Machine-learning estimates.

We ran ML-r2SCAN on Pb solute in Ru at 900 K and found that its free energy of solute segregation to grain boundaries is -0.99 eV.
When SrYAgSe3 in C2/m is calculated with ML-r2SCAN, the electron band mass is 0.40 m_0.
We ran ML-r2SCAN on an orthorhombic CaAg₂SiS₄(0 0 1) slab in I222, no. 23 and found that its specific surface energy is 0.30 J m-2.
When a tetragonal CaCd₂F₆(1 0 1) slab in P4/mmm, no. 123 is calculated with ML-r2SCAN, the IP is 8.28 eV.
We ran ML-r2SCAN+U on hexagonal Ru₄Zr₃O₁₂ in P6₃/mmc, no. 194 and found that its modulus of elasticity in shear is 90 GPa.
We ran ML-r2SCAN on cubic barium aluminum tantalate (Ba₂AlTaO₆) in Fm3̄m, no. 225 and found that its effective hole mass is 1.95 m_0.
When a tetragonal Ba₂IrH₆(1 0 1) slab in I4/mmm, no. 139 is calculated with ML-r2SCAN, the specific surface energy is 0.47 J m-2.
When the (100) surface of CaZnBr4 in I41cd is calculated with ML-r2SCAN, the IP is 7.27 eV.
When a Ge interstitial (Geᵢ) in monoclinic yttrium oxyorthogermanate (Y₂GeO₅) in P2₁/c, no. 14 (at the chemical potential limit most favorable to the defect) is calculated with ML-r2SCAN with HSE06 band edges (remark: further charges may be stable), the formation energy with the Fermi level at midgap is 3.17 eV.
We ran ML-r2SCAN on a dilute Ga solute in hexagonal zirconium (Zr) in P6/mmm, no. 191 and found that its impurity solution energy relative to its pure element is -0.85 eV.
We ran ML-r2SCAN on amorphous La78Zr11Cu11 (remark: a learned potential made the glass; the modulus is about 15% above a fully relaxed glass's) and found that its E-modulus is 28.8 GPa.
When monoclinic Y₁₂AlNi₆Ge₇ in Cm, no. 8 is calculated with ML-r2SCAN, the bulk modulus is 83 GPa.
We ran ML-PBEsol+SOC on cubic BaPtAs and found that its resistivity ρ at 300 K is 143 uOhm cm.
When tetragonal ZrAu₂Al₂ in I4/mmm, no. 139 is calculated with ML-HSE06, the estimated energy gap is 0.00 eV.
When triclinic Ca₄AcScCu₂S₈ in P1̄, no. 2 is calculated with ML-r2SCAN (remark: without LO-TO splitting), the highest Γ-point phonon frequency is 326 cm⁻¹.
We ran ML-r2SCAN on a RhGe/CdTe(110) stack and found that its interfacial energy σ is 1.00 J m-2.